README: all listed values are machine-learned estimates of what the stated method would give and should not be cited as calculations or measurements. Some random noise has been added.

Checked the ML-estimated HSE06 defect-pair binding energy (all species neutral, positive for attraction) for Y substituting for Ge paired with a single Fe atom replacing Ge at nearest-neighbour distance in SiGe, ordered as zinc blende (the real alloy is random) and got about 1.3 eV.
The defect-pair binding energy (all species neutral, positive for attraction) obtained with ML-estimated HSE06 for the first-neighbour pair formed by the Ta-on-In substitution and a single O interstitial in In2O3 is 2.59 eV.
Applied to the RhSi/Ge(001) interface with As on a host lattice site (remark: an idealized interface), ML-estimated r2SCAN gives the segregation energy (final minus initial energy as the dopant leaves the semiconductor interior for the best interface site) as -1.2 eV.
Density functional theory with ML-estimated r2SCAN puts the dopant segregation energy (best interface site relative to the semiconductor interior, negative if the interface is preferred) for an interstitial Mo atom at an interface site in the Li (bcc)/Si(001) stack (remark: an idealized interface) at about -0.8 eV.
[ML-estimated HSE06] The trap binding energy (last interstitial only, all species neutral, positive if trapped) for the Co_i defect bound to a dopant-vacancy complex of composition Al4V in Si (Fd-3m) is about 2.3 eV.
We report the ML-estimated HSE06 binding energy (separated minus paired, all defects neutral) for In0.5Ga0.5As, with In and Ga in alternate (001) planes (the real alloy is mostly random) with the B interstitial sitting right next to interstitial Ti as 1.4 eV.
